| Formula | Space group | System | Functional | Remark | Result |
|---|---|---|---|---|---|
| InP0.9375Sb0.0625/InAs0.5625P0.4375 on CdTe(001) | - | - | ML-HSE06+SOC | this method failed a lab check | hole barrier from the first layer into the second -0.01 eV |
| MnZnSi4O8 | C2/m | - | ML-r2SCAN+U | - | electron effective mass 0.71 electron masses |
| melt-quenched amorphous Hf0.48Mg0.46Ta0.06O1.57 | - | - | ML-r2SCAN+rVV10 | a learned potential made the glass | formation energy -3.39 eV/atom |
| (001)-oriented SrZnPH surface | P4/nmm | from the bulk band edges | ML-HSE06 | - | ionization energy 3.94 eV |
| (110)-oriented Gd2MoO6 surface | P212121 | from the bulk band edges | ML-HSE06 | - | ionization energy 7.49 eV |
| ZrS2(0001) deposited on ThSe2(001) | - | - | ML-r2SCAN+rVV10 with HSE06 band edges | - | valence offset (film less substrate) -1.47 eV |
| orthorhombic CsPbBr3(010) contacted by Cu3Sn(100) | - | - | ML-r2SCAN+rVV10 with HSE06 band edges | this method failed a lab check | electron barrier 0.79 eV |
| (101)-oriented ZrZnInAl surface | Pmmm | - | ML-r²SCAN | - | adsorption energy of O by r2SCAN -1.86 eV |
| CdSe(0001)–TaNi3 interface | - | - | ML-r²SCAN | - | interface energy 1.11 J/m² |
| W3Mn–amorphous HfO2 interface, interfacial oxygen 7 nm⁻² | - | - | ML-r²SCAN | a learned potential made the glass | unrelaxed work of separation 2.78 J/m² |
| melt-quenched amorphous zirconium lanthanum oxynitride (La/(Zr+La) = 0.03, N/(N+O) = 0.2) | - | - | ML-r2SCAN+rVV10 | a learned potential made the glass | density 5.58 g/cm³ |
| CdS(10-10)–VRh interface | - | - | ML-r2SCAN with HSE06 band edges | this method failed a lab check | electron barrier 0.17 eV |
| BaSnO3–Ba0.5Ca0.5Zr0.25Hf0.75O3 heterointerface, pseudomorphic on BaZr0.75Ti0.25O3(001) | - | - | an ML model of a dielectric-dependent hybrid+SOC | this method failed a lab check | hole barrier from the first layer into the second -0.02 eV |
| RbNi(SiO3)F | P-6c2 | - | ML-HSE06 | - | electronic permittivity 2.66 |
| Na2W2O7 (sodium ditungstate) | P-1 | (010) facet, from the bulk band edges | ML-r²SCAN | - | ionization energy 7.12 eV |
| Ge4O3Se | R-3m | - | ML-HSE06 | - | estimated band gap 1.41 eV |
| Tl2Ni(SeO4)2·6H2O | P21/c | - | ML-r2SCAN+U | - | bulk modulus 26.1 GPa |
| (013)-oriented KCoP surface | Pnma | - | ML-r²SCAN | - | work function 2.39 eV |
| PdCu2Zn | I-4m2 | - | ML-r²SCAN | - | plasma frequency 7.59 eV |
| B2C17N5 | Cm | - | ML-r²SCAN | - | estimated band gap 0.00 eV |
| Al4SbAs3 | C2 | - | ML-r²SCAN | - | electronic permittivity by r2SCAN 9.0 |
| amorphous In0.5Ba0.5O1.71N0.19 on 4H-SiC | - | - | ML-r2SCAN with hybrid band edges | a learned potential made the glass; this method failed a lab check | electron barrier -1.16 eV |
| (0001)-oriented Sm3O surface | P-31c | - | ML-r2SCAN+rVV10 | - | work function 3.55 eV |
| Au3Cu2Zn | P4/mmm | - | ML-r²SCAN | - | plasma frequency 8.37 eV |